## RbPO$_3$ (rubidium metaphosphate) in C2/m
ML-DD-r²SCANH with spin-orbit coupling results
estimated band gap: 9.68 eV

## crystalline W3Ta on amorphous ZrO2
ML-r2SCAN meta-GGA results
remark: a learned potential made the glass
unrelaxed work of separation: 3.49 J/m²

## (102)-oriented Ga$_4$GeSb$_2$Te surface in I$\bar{4}$2m
ML-r²SCAN+rVV10 results
ionization energy: 4.82 eV

## Fe(110) on a Ti-terminated Ti$_2$SC(0001) substrate
ML-r²SCAN+rVV10 results
remark: this method failed a lab check
work of separation: 4.59 J/m²

## bilayer CrCu$_2$Se$_4$
ML-r²SCAN+rVV10 results
remark: this method failed a lab check
work of separation: 0.354 J/m²

## WSi$_2$N$_4$ monolayer on a TaC(100) electrode
ML-r²SCAN+rVV10 results
unrelaxed work of separation: 0.44 J/m²

## LaAlO$_3$/CaHf$_{0.25}$Sn$_{0.75}$O$_3$ interface, (001) orientation, at the in-plane lattice constant of BaSnO$_3$
an ML model of a dielectric-dependent hybrid with spin–orbit coupling results
remark: this method failed a lab check
hole barrier from the first layer into the second: 0.74 eV

## Ga$_3$MoZr in Pc, neutral Vac$_{Zr}$, Zr-rich
ML-r2SCAN meta-GGA results
formation energy: 2.56 eV

## Al$_4$CdSb$_4$S in I$\bar{4}$m2
ML-r²SCAN+rVV10 results
bulk modulus: 57 GPa

## AlInCu$_2$S$_4$ in I$\bar{4}$, Al hopping between interstitial positions, ion charge: 3, path: the easiest
ML-HSE06 on a learned potential's paths results
migration barrier: 1.09 eV

## LaScO$_3$/Sr$_{0.5}$Ca$_{0.5}$Hf$_{0.75}$Sn$_{0.25}$O$_3$ interface, (001) orientation, at the in-plane lattice constant of BaTiO$_3$
an ML model of a dielectric-dependent hybrid with spin–orbit coupling results
remark: this method failed a lab check
hole barrier from the first layer into the second: 0.69 eV

## In$_2$ZnAg$_4$Sc in R3m
ML-r2SCAN meta-GGA results
plasma frequency: 5.14 eV